Within ML-r2SCAN+rVV10, Sm3TiSb5 (samarium titanium antimonide) in P63/mcm, No. 193 is found to have an absorptive part of the interband relative permittivity at 5 eV of 9.7.

Within ML-r2SCAN, the La-In-Ga compound LaIn2Ga3 in Cmcm, No. 63 is found to have an absorptive part of the interband relative permittivity at 5 eV of 4.85.

Within ML-r2SCAN, LaPt2InGe (lanthanum platinum indium germanide) in P4/nmm, No. 129 is found to have an absorptive part of the interband relative permittivity at 5 eV of 7.98.

Within ML-r2SCAN, Ti2V3Co3Si4Mo4 in P4/mmm, No. 123 is found to have an absorptive part of the interband relative permittivity at 5 eV of 10.7.

the Sr-Pd-Ag-Au compound SrPd2AgAu4 in R-3m, No. 166 was studied in ML-r2SCAN, where its absorptive part of the interband relative permittivity at 5 eV equals 4.56.

Mg3Ti4O12 (magnesium titanium oxide) in Im-3, No. 204 was studied in ML-r2SCAN, where its absorptive part of the interband relative permittivity at 5 eV equals 3.02.

Within ML-r2SCAN+rVV10, Te3Se in C2/m is found to have an absorptive part of the interband relative permittivity at 5 eV of 0.671.

Within ML-r2SCAN, SrSc2Si2 (strontium scandium silicide) in I4/mmm, No. 139 is found to have an absorptive part of the interband relative permittivity at 5 eV of 7.00.

Within ML-r2SCAN+rVV10, HfTaSe4 in C2/m is found to have an absorptive part of the interband relative permittivity at 5 eV of 9.5.

Within ML-r2SCAN, the Mg-Ti-Al compound Mg2Ti5Al5 in Pmmm, No. 47 is found to have an absorptive part of the interband relative permittivity at 5 eV of 9.8.

Within ML-r2SCAN, LaNiPtSb2 (lanthanum nickel platinum antimonide) in P4/nmm, No. 129 is found to have an absorptive part of the interband relative permittivity at 5 eV of 8.6.

the Y-Ca-Sn compound YCa2Sn in P63/mmc, No. 194 was studied in ML-r2SCAN, where its absorptive part of the interband relative permittivity at 5 eV equals 5.61.